Rough figures, taken from calculations and perturbed at random.

Note that the approximate r²SCAN energy change on moving the impurity from bulk silicon to the interface for Te in place of Ge or Si at the interface of Si0.5Ge0.5 on Si(110) (0.6×10¹⁴ per cm²) (remark: the alloy is an ordered stand-in) is 0.0 eV.
With exchange and correlation described by approximate r²SCAN, the metastable (2+/+) charge transition level above the VBM for the N–N complex (NTe–NTe) in cubic ZnTe (remark: the host may rearrange around N_Te–N_Te(+2)) is 1.51 eV.
For the Al–vacancy complex (AlGe–VO) in rutile GeO2 (#136), the approximate r²SCAN lowest total energy found for defects 3.93 Å apart minus that of the nearest pair in the +1 charge state is 0.31 eV.
Estimated transfer energy from bulk Si to bulk Si0.5Ge0.5 for Bi incorporated on Ge or Si sites at the boundary between the Si0.5Ge0.5 layer and the underlying Si(001) (1.69×10¹⁴ per cm²) (remark: the alloy is an ordered stand-in) (approximate HSE06): -0.08 eV.
